Estimates, from a fitted model

# ML-estimated band-gap energy [eV]; ML-estimated average volume per atom [Å³]; ML-estimated energy of formation [eV/atom]; ML-estimated thermal conductivity κ [W/m·K]
Li2Si2Hg3Se8: 2.00 24.7 -0.61 0.66
Ba0.1Sr0.9TiO3: 3.28 12.02 -3.47 6.5
Ho2ZrSe5: 0.87 22.8 -1.87 1.13
Ba9Ge3N2: 0.23 34.5 -0.62 0.55
Cr2Sn3N4: 0.62 13.55 -0.24 6.7
Pt2F5O4: 1.74 13.11 -0.85 4.08
AsPNi: 0.52 15.66 -0.36 8.5
Ba6Ho3Ta3B4O24: 4.31 13.99 -3.33 1.56
ZrTiCo2Se4S2: 0.33 19.29 -1.02 1.86
LaMg3P3: 1.12 22.6 -1.06 3.38
BaSe4Y2: 2.29 28.4 -2.25 1.53
Tl2In7AgTe6S8: 1.38 28.7 -0.49 0.57
NbNSe (space group P21/c): 1.04 16.46 -0.95 8.6
Cd0.85Hg0.15Br2: 3.83 29.7 -1.00 0.74
YbCoN2: 0.74 11.68 -0.90 12.1
MnCo1.4Fe0.6O4: 1.25 10.20 -1.68 4.71
Fe2BAs3O12 (space group P63/m): 3.07 12.21 -1.66 4.84
Cu3Bi6S10I0.2Br0.8: 0.84 23.6 -0.39 0.51
Ag0.23BrRb0.77: 4.22 36.3 -1.69 0.62
Zn0.9Na0.1O (space group P63mc): 3.21 12.30 -1.81 10.6
Cd2Bi3PRh6O18: 1.52 12.16 -1.30 2.78
LiSmS2: 3.04 21.3 -2.07 2.14
S2GdO4Cl: 4.70 17.27 -2.07 2.05
H2Se: 4.24 17.22 -0.06 4.19
Mn0.92AgPb0.08O4: 1.08 13.98 -0.87 1.56
Ba4GaAgS6: 2.86 26.9 -1.83 0.80
Cu3ISn2O6: 1.60 14.65 -1.21 3.14
LuCo2YO6: 1.37 10.23 -2.61 3.72
AgHg2SbO4: 2.29 16.53 -0.76 1.18
Co0.01Ni0.99C2S2N2: 2.50 16.17 0.14 5.5
KGd2CuS3.92O0.08: 2.04 23.0 -1.89 1.46
HgLa2S4: 2.26 24.6 -1.85 1.05